Approximate values from a learned model for materials that may not exist

Task: estimate the ML-HSE06 hybrid DFT result for ScZnNS in R-3m.
Answer: estimated energy band gap 2.24 eV

Q: What does ML-HSE06 hybrid DFT give for Br6HPa in P1, #1?
A: The estimated energy band gap is 3.29 eV.